Estimated by a model fitted to DFT

According to estimated r2SCAN+rVV10, Co2Si(001)/VNi3(001) has a work of separation of 5.2 J m-2.